Approximate values from a learned model for known or invented materials:

rubidium cesium zinc antimonide (RbCs3ZnSb2) [P63/mmc] / ML-r²SCAN+rVV10 / me*: 0.28 m_0
magnesium cobalt vanadium oxide (Mg6CoVO8) [P4/mmm] / ML-r²SCAN+U / me*: 9.9 m_0
BaTaNbS3O3 [P63] / ML-r²SCAN / me*: 1.71 m_0
Y6Ge3S14 [R-3] / ML-r²SCAN / me*: 1.81 m_0
Cs2P2PdRh2S7 [Fmmm] / ML-r²SCAN+rVV10 / me*: 1.51 m_0
strontium sodium indium fluoride (SrNaInF6) [P-1] / ML-r²SCAN / me*: 0.66 m_0
C3H5F6FeCl4O3Ni [P-1] / ML-r²SCAN+rVV10 / me*: 36 m_0
ScGaSi6B6O24 [P-1] / ML-r²SCAN+rVV10 / me*: 20.7 m_0
silver(I) hexafluoroantimonate (AgSbF6) [Fm-3m] / ML-r²SCAN / me*: 0.60 m_0
Ba3Cu3Sc3InO12 [I222] / ML-r²SCAN / me*: 5.9 m_0
HgCl2 [P42/nmc] / ML-r²SCAN+rVV10 / me*: 0.34 m_0
lithium rhodium fluoride (LiRhF6) [R-3] / ML-r²SCAN / me*: 25.5 m_0
sodium lithium beryllium arsenide (NaLiBe2As2) [P-3m1] / ML-r²SCAN / me*: 0.53 m_0
lead copper fluoride (PbCuF6) [Pmc21] / ML-r²SCAN+U / me*: 0.84 m_0
beryllium zinc mercury selenide (BeZn3Hg3Se7) [R3m] / ML-r²SCAN / me*: 0.085 m_0
CsZn4As3 [P4/mmm] / ML-r²SCAN+rVV10 / me*: 0.239 m_0
Cs5AgTeO2 [P4/mmm] / ML-r²SCAN+rVV10 / me*: 0.77 m_0
aluminum molybdenum oxide (Al2Mo2O7) [P21] / ML-r²SCAN / me*: 4.9 m_0
intermetallic Cs2AuBi [R-3c] / ML-r²SCAN / me*: 0.32 m_0
iron cadmium oxide (FeCdO3) [R3] / ML-r²SCAN / me*: 2.9 m_0
barium lanthanum tungsten oxide (Ba2LaWO6) [P21/c] / ML-r²SCAN+U / me*: 1.01 m_0
C28H24N2O2S [C2] / ML-r²SCAN+rVV10 / me*: 7.5 m_0
silver magnesium fluoride (AgMgF5) [P-1] / ML-r²SCAN / me*: 5.1 m_0
lithium mercury iodide (Li2HgI4) [Aem2] / ML-r²SCAN+rVV10 / me*: 0.50 m_0
C12H16Cl2O3S [P-1] / ML-r²SCAN+rVV10 / me*: 8.2 m_0
SnGeSiS6 [Fdd2] / ML-r²SCAN+rVV10 / me*: 1.32 m_0
nickel indium oxide (NiIn3O6) [P21/c] / ML-r²SCAN+U / me*: 3.0 m_0
Ba2CeSeS3 [Immm] / ML-r²SCAN+rVV10 / me*: 25.7 m_0
potassium manganese hydride (K2MnH9) [P-62m] / ML-r²SCAN / me*: 3.8 m_0
lithium metaniobate (LiNbO3) [Pnma] / ML-r²SCAN+U / me*: 0.71 m_0
Na2CuTiO4 [P-1] / ML-r²SCAN+U / me*: 6.4 m_0
NaInCl3 [R3] / ML-r²SCAN+rVV10 / me*: 1.92 m_0